Machine-learning estimates for materials that may not exist (not calculations).

We ran ML-HSE06 + SOC on GaAs0.8125P0.1875/GaAs0.125P0.875 on AlP(110) (remark: this method failed a lab check) and found that its conduction band offset Ec(GaAs0.125P0.875) − Ec(GaAs0.8125P0.1875) is 0.14 eV. When In0.125Al0.25Ga0.625As/In0.0625Al0.9375As0.875Sb0.125 on InAs(001) is calculated with ML-HSE06 + SOC (remark: this method failed a lab check), the conduction band offset Ec(In0.0625Al0.9375As0.875Sb0.125) − Ec(In0.125Al0.25Ga0.625As) is 0.47 eV. When the HgxMg1−xS (x = 0.25)/InxAl1−xP (x = 0.5) heterojunction, (001) orientation, at the in-plane lattice constant of Si0.75Ge0.25 is calculated with ML-HSE06 + SOC (remark: this method failed a lab check), the conduction band offset Ec(In0.5Al0.5P) − Ec(Hg0.25Mg0.75S) is 0.35 eV. We ran ML-HSE06 + SOC on the GaAs1−xPx (x = 0.3125)/AlxGa1−xAs (x = 0.5) heterojunction, (001) orientation, at the in-plane lattice constant of GaAs (remark: this method failed a lab check) and found that its conduction band offset Ec(Al0.5Ga0.5As) − Ec(GaAs0.6875P0.3125) is 0.19 eV. When AlAs0.4375Sb0.5625/In0.1875Al0.25Ga0.5625As0.3125Sb0.6875 on GaSb(001) is calculated with ML-HSE06 + SOC (remark: this method failed a lab check), the conduction band offset Ec(In0.1875Al0.25Ga0.5625As0.3125Sb0.6875) − Ec(AlAs0.4375Sb0.5625) is -0.28 eV. When In0.0625Ga0.9375Sb/Al0.625Ga0.375Sb on GaSb(001) is calculated with ML-HSE06 + SOC (remark: this method failed a lab check), the conduction band offset Ec(Al0.625Ga0.375Sb) − Ec(In0.0625Ga0.9375Sb) is 0.50 eV. When the Si1−xGex (x = 0.40625)/Ge1−xSnx (x = 0.03125) heterojunction, (001) orientation, at the in-plane lattice constant of Si0.375Ge0.625 is calculated with ML-HSE06 + SOC (remark: this method failed a lab check), the conduction band offset Ec(Ge0.96875Sn0.03125) − Ec(Si0.59375Ge0.40625) is 0.33 eV. We ran ML-HSE06 + SOC on the GaAs1−xSbx (x = 0.5625)/Cd0.6875Mg0.3125S0.75Te0.25 heterojunction, (001) orientation, at the in-plane lattice constant of InP (remark: this method failed a lab check) and found that its conduction band offset Ec(Cd0.6875Mg0.3125S0.75Te0.25) − Ec(GaAs0.4375Sb0.5625) is -0.17 eV. We ran ML-HSE06 + SOC on the InxGa1−xAs (x = 0.4375)/InxAl1−xAs (x = 0.125) heterojunction, (001) orientation, at the in-plane lattice constant of InP (remark: this method failed a lab check) and found that its conduction band offset Ec(In0.125Al0.875As) − Ec(In0.4375Ga0.5625As) is 0.69 eV. We ran ML-HSE06 + SOC on the AlAs0.5P0.3125Sb0.1875/AlxGa1−xAs (x = 0.875) heterojunction, (001) orientation, at the in-plane lattice constant of InP (remark: this method failed a lab check) and found that its conduction band offset Ec(Al0.875Ga0.125As) − Ec(AlAs0.5P0.3125Sb0.1875) is 0.16 eV. When the InxAl1−xP (x = 0.375)/GaP heterojunction, (110) orientation, at the in-plane lattice constant of GaAs is calculated with ML-HSE06 + SOC (remark: this method failed a lab check), the conduction band offset Ec(GaP) − Ec(In0.375Al0.625P) is 0.04 eV. We ran ML-HSE06 + SOC on the GaAs1−xSbx (x = 0.9375)/InxAl1−xAs (x = 0.8125) heterojunction, (001) orientation, at the in-plane lattice constant of InP (remark: this method failed a lab check) and found that its conduction band offset Ec(In0.8125Al0.1875As) − Ec(GaAs0.0625Sb0.9375) is -0.74 eV. When the Si/AlxGa1−xAs (x = 0.9375) heterojunction, (001) orientation, at the in-plane lattice constant of GaP is calculated with ML-HSE06 + SOC (remark: this method failed a lab check), the conduction band offset Ec(Al0.9375Ga0.0625As) − Ec(Si) is 0.13 eV. When the Si1−xGex (x = 0.96875)/GaAs1−xSbx (x = 0.125) heterojunction, (001) orientation, at the in-plane lattice constant of Ge is calculated with ML-HSE06 + SOC (remark: this method failed a lab check), the conduction band offset Ec(GaAs0.875Sb0.125) − Ec(Si0.03125Ge0.96875) is -0.05 eV. We ran ML-HSE06 + SOC on the AlSb/InP heterojunction, (001) orientation, at the in-plane lattice constant of GaP0.375Sb0.625 (remark: this method failed a lab check) and found that its conduction band offset Ec(InP) − Ec(AlSb) is -0.52 eV. When the In0.1875Ga0.8125As0.375Sb0.625/InxAl1−xAs (x = 0.8125) heterojunction, (001) orientation, at the in-plane lattice constant of InSb is calculated with ML-HSE06 + SOC (remark: this method failed a lab check), the conduction band offset Ec(In0.8125Al0.1875As) − Ec(In0.1875Ga0.8125As0.375Sb0.625) is -0.08 eV. We ran ML-HSE06 + SOC on the InxGa1−xAs (x = 0.8125)/Al0.4375Ga0.5625As0.4375Sb0.5625 heterojunction, (001) orientation, at the in-plane lattice constant of InP (remark: this method failed a lab check) and found that its conduction band offset Ec(Al0.4375Ga0.5625As0.4375Sb0.5625) − Ec(In0.8125Ga0.1875As) is 1.07 eV. We ran ML-HSE06 + SOC on Zn0.375Cd0.625Se/AlAs0.3125Sb0.6875 on In0.5Ga0.5As(001) (remark: this method failed a lab check) and found that its conduction band offset Ec(AlAs0.3125Sb0.6875) − Ec(Zn0.375Cd0.625Se) is 0.87 eV. We ran ML-HSE06 + SOC on the InxGa1−xAs (x = 0.9375)/In0.625Al0.3125Ga0.0625As0.5P0.5 heterojunction, (001) orientation, at the in-plane lattice constant of GaSb (remark: this method failed a lab check) and found that its conduction band offset Ec(In0.625Al0.3125Ga0.0625As0.5P0.5) − Ec(In0.9375Ga0.0625As) is 0.61 eV. When the Al0.375Ga0.625As0.8125P0.1875/In0.625Ga0.375P0.5Sb0.5 heterojunction, (001) orientation, at the in-plane lattice constant of GaAs is calculated with ML-HSE06 + SOC (remark: this method failed a lab check), the conduction band offset Ec(In0.625Ga0.375P0.5Sb0.5) − Ec(Al0.375Ga0.625As0.8125P0.1875) is -0.37 eV. When Si0.5625Ge0.4375/Si0.875Ge0.09375Sn0.03125 on GaAs(110) is calculated with ML-HSE06 + SOC (remark: this method failed a lab check), the conduction band offset Ec(Si0.875Ge0.09375Sn0.03125) − Ec(Si0.5625Ge0.4375) is -0.17 eV. We ran ML-HSE06 + SOC on the CdSe/AlP heterojunction, (001) orientation, at the in-plane lattice constant of AlAs0.4375P0.5625 (remark: this method failed a lab check) and found that its conduction band offset Ec(AlP) − Ec(CdSe) is 0.50 eV. When the Si0.375Ge0.53125Sn0.09375/Si1−xGex (x = 0.84375) heterojunction, (001) orientation, at the in-plane lattice constant of Si0.03125Ge0.96875 is calculated with ML-HSE06 + SOC (remark: this method failed a lab check), the conduction band offset Ec(Si0.15625Ge0.84375) − Ec(Si0.375Ge0.53125Sn0.09375) is 0.08 eV. We ran ML-HSE06 + SOC on the GaAs1−xSbx (x = 0.6875)/AlAs1−xSbx (x = 0.625) heterojunction, (110) orientation, at the in-plane lattice constant of GaSb (remark: this method failed a lab check) and found that its conduction band offset Ec(AlAs0.375Sb0.625) − Ec(GaAs0.3125Sb0.6875) is 0.75 eV. We ran ML-HSE06 + SOC on the InxAl1−xN (x = 0.0625)/AlxGa1−xN (x = 0.75) heterojunction, (0001) orientation, at the in-plane lattice constant of In0.125Al0.875N (remark: this method failed a lab check) and found that its conduction band offset Ec(Al0.75Ga0.25N) − Ec(In0.0625Al0.9375N) is -0.04 eV. When the AlxGa1−xAs (x = 0.125)/In0.0625Ga0.9375As0.8125P0.1875 heterojunction, (110) orientation, at the in-plane lattice constant of GaAs is calculated with ML-HSE06 + SOC (remark: this method failed a lab check), the conduction band offset Ec(In0.0625Ga0.9375As0.8125P0.1875) − Ec(Al0.125Ga0.875As) is -0.07 eV. We ran ML-HSE06 + SOC on In0.125Al0.6875Ga0.1875As0.875P0.125/In0.125Ga0.875As on GaAs(001) (remark: this method failed a lab check) and found that its conduction band offset Ec(In0.125Ga0.875As) − Ec(In0.125Al0.6875Ga0.1875As0.875P0.125) is -0.36 eV. When the ZnxMg1−xS (x = 0.1875)/InxAl1−xP (x = 0.25) heterojunction, (001) orientation, at the in-plane lattice constant of GaAs0.375Sb0.625 is calculated with ML-HSE06 + SOC (remark: this method failed a lab check), the conduction band offset Ec(In0.25Al0.75P) − Ec(Zn0.1875Mg0.8125S) is -0.50 eV. We ran ML-HSE06 + SOC on AlAs/In0.5625Al0.125Ga0.3125As0.5Sb0.5 on In0.375Al0.625As(001) (remark: this method failed a lab check) and found that its conduction band offset Ec(In0.5625Al0.125Ga0.3125As0.5Sb0.5) − Ec(AlAs) is -0.18 eV. When the InxGa1−xN (x = 0.0625)/InxAl1−xN (x = 0.125) heterojunction, (0001) orientation, at the in-plane lattice constant of In0.125Al0.875N is calculated with ML-HSE06 + SOC (remark: this method failed a lab check), the conduction band offset Ec(In0.125Al0.875N) − Ec(In0.0625Ga0.9375N) is 0.81 eV. When the ZnS1−xSex (x = 0.8125)/Si0.78125Ge0.1875Sn0.03125 heterojunction, (110) orientation, at the in-plane lattice constant of GaAs is calculated with ML-HSE06 + SOC (remark: this method failed a lab check), the conduction band offset Ec(Si0.78125Ge0.1875Sn0.03125) − Ec(ZnS0.1875Se0.8125) is -0.22 eV. We ran ML-HSE06 + SOC on InAs0.4375P0.5625/Hg0.125Zn0.3125Mg0.5625S0.125Se0.875 on InP(001) (remark: this method failed a lab check) and found that its conduction band offset Ec(Hg0.125Zn0.3125Mg0.5625S0.125Se0.875) − Ec(InAs0.4375P0.5625) is 0.48 eV.